Approximate values from a learned model.

ML-r2SCAN+rVV10 with HSE06 band edges predicts that an In₂O₃ (110)/Zn₃Mo₂O₉ (001) heterostructure has a valence-band offset (In₂O₃ minus Zn₃Mo₂O₉) of -0.20 eV.
ML-r2SCAN+rVV10 with HSE06 band edges gives R-3 Y6WO12(11-20) on R-3m KHoS2(0001) (remark: 4f levels left out) a valence-band offset (Y₆WO₁₂ minus KHoS₂) of -0.90 eV.
ML-r2SCAN+rVV10 with HSE06 band edges predicts that an InSbS₃ (001)/TiS₃ (001) heterostructure has a valence-band offset (InSbS₃ minus TiS₃) of -0.66 eV.
ML-r2SCAN+rVV10 with HSE06 band edges predicts that a LiI (100)/Ge₃N₄ (101̄0) heterostructure has a valence-band offset (LiI minus Ge₃N₄) of 0.37 eV.
ML-r2SCAN+rVV10 with HSE06 band edges gives Fd-3m CoCr2O4(110) on P4mm PbTiO3(100) a valence-band offset (CoCr₂O₄ minus PbTiO₃) of 0.18 eV.
ML-r2SCAN+rVV10 with HSE06 band edges gives a RbLuSe₂ (112̄0)/Rh₂O₃ (100) heterostructure a valence-band offset (RbLuSe₂ minus Rh₂O₃) of 0.32 eV.
ML-r2SCAN+rVV10 with HSE06 band edges predicts that a GaSb (110)/BaZnF₄ (110) heterostructure has a valence-band offset (GaSb minus BaZnF₄) of 4.82 eV.
ML-r2SCAN+rVV10 with HSE06 band edges gives an InS (010)/Ga₂Se₃ (010) heterostructure a valence-band offset (InS minus Ga₂Se₃) of -0.13 eV.
ML-r2SCAN+rVV10 with HSE06 band edges predicts that a ZnRh₂O₄ (100)/RbCaF₃ (110) heterostructure has a valence-band offset (ZnRh₂O₄ minus RbCaF₃) of 3.62 eV.
ML-r2SCAN+rVV10 with HSE06 band edges predicts that C2/c Bi2Se3O10(100) on Pm-3m SrTiO3(100) has a valence-band offset (Bi₂Se₃O₁₀ minus SrTiO₃) of -0.81 eV.
ML-r2SCAN+rVV10 with HSE06 band edges predicts that a HfSiO₄ (110)/LiTaO₃ (112̄0) heterostructure has a valence-band offset (HfSiO₄ minus LiTaO₃) of -0.14 eV.
ML-r2SCAN+rVV10 with HSE06 band edges gives a PrOI (001)/MnF₂ (100) heterostructure (remark: 4f levels left out) a valence-band offset (PrOI minus MnF₂) of 0.60 eV.
ML-r2SCAN+rVV10 with HSE06 band edges gives a TeO₂ (101)/TaON (111̄) heterostructure a valence-band offset (TeO₂ minus TaON) of -0.55 eV.
ML-r2SCAN+rVV10 with HSE06 band edges gives P21/m TiS3(101) on F-43m BN(100), fit 2 a valence-band offset (TiS₃ minus BN) of 1.21 eV.
ML-r2SCAN+rVV10 with HSE06 band edges predicts that I41/amd LuPO4(110) on R-3c Ga2O3(01-12) has a valence-band offset (LuPO₄ minus Ga₂O₃) of -0.60 eV.
ML-r2SCAN+rVV10 with HSE06 band edges predicts that a Si (110)/Si (100) heterostructure, coincidence cell 3 has a valence-band offset (film minus the substrate) of -0.06 eV.
ML-r2SCAN+rVV10 with HSE06 band edges predicts that Cmc21 K2S3(100) on R-3 Ba2BiSbO6(10-14) has a valence-band offset (K₂S₃ minus Ba₂BiSbO₆) of 0.45 eV.
ML-r2SCAN+rVV10 with HSE06 band edges gives F-43m BN(110) on Fm-3m BaS(100) a valence-band offset (BN minus BaS) of -1.73 eV.
ML-r2SCAN+rVV10 with HSE06 band edges gives an In₄Sn₃O₁₂ (011̄)/ZnPdF₆ (0001) heterostructure a valence-band offset (In₄Sn₃O₁₂ minus ZnPdF₆) of 1.41 eV.
ML-r2SCAN+rVV10 with HSE06 band edges gives a NdPdBi (110)/WSe₂ (0001) heterostructure (remark: 4f levels left out) a valence-band offset (NdPdBi minus WSe₂) of 1.21 eV.
ML-r2SCAN+rVV10 with HSE06 band edges gives P-3m1 BaMg2Sb2(0001) on P21/m TiS3(001) a valence-band offset (BaMg₂Sb₂ minus TiS₃) of 0.84 eV.
ML-r2SCAN+rVV10 with HSE06 band edges predicts that a ThO₂ (110)/Ga₂AsP (100) [zincblende (110)] heterostructure has a valence-band offset (ThO₂ minus Ga₂AsP) of -3.49 eV.
ML-r2SCAN+rVV10 with HSE06 band edges gives a ZnSe (100)/InP (110) heterostructure a valence-band offset (ZnSe minus InP) of -0.35 eV.
ML-r2SCAN+rVV10 with HSE06 band edges predicts that a Mg₂Si (111)/RbSmO₂ (0001) heterostructure (remark: 4f levels left out) has a valence-band offset (Mg₂Si minus RbSmO₂) of 0.03 eV.